Surrogate-model predictions

According to ML-r2SCAN+rVV10, Gd2BiO2(103) [I4/mmm] with a MgPd(110) [Pm-3m] overlayer has a work of interfacial separation of 1.35 J/m2. At the ML-r2SCAN+rVV10 level, Pnma Pt2Ge3(100) on Fm-3m Pb(111) shows a work of interfacial separation of 1.95 J/m2. According to ML-r2SCAN+rVV10, the TiSi2(010) (C54 type)/Al(111) interface (remark: this method has passed no lab check, and failed one on pairs that react) has a work of separation (WoS) of 2.33 J/m2. At the ML-r2SCAN+rVV10 level, CuAu(001) [P4/mmm] with a Pt2Si(101) [I4/mmm] overlayer shows a work of interfacial separation of 3.21 J/m2. At the ML-r2SCAN+rVV10 level, Pm-3m TmAu(100) on Fm-3m MgS(100) (remark: this method failed a lab check: work of separation) shows a work of interfacial separation of 1.47 J/m2. According to ML-r2SCAN+rVV10, Fm-3m Ni(100) on Fddd TiSi2(001) has a work of interfacial separation of 5 J/m2. According to ML-r2SCAN+rVV10, PbI2(0001) [P63mc] with a NaYS2(0001) [R-3m] overlayer has a work of interfacial separation of 0.26 J/m2. According to ML-r2SCAN+rVV10, AlP(110) [F-43m] with a LaMg3(100) [Fm-3m] overlayer (remark: this method failed a lab check: work of separation) has a work of interfacial separation of 1.5 J/m2.